Machine-learning estimates, not calculations

compound	theory	work of separation [J/m²]
monoclinic Pd5B2 (100)/hexagonal Ru (10-10) interface	ML-estimated r2SCAN+rVV10	4.16
Im-3m Fe(110) on Imm2 Cu2GeTe3(010)	ML-estimated r2SCAN+rVV10	1.84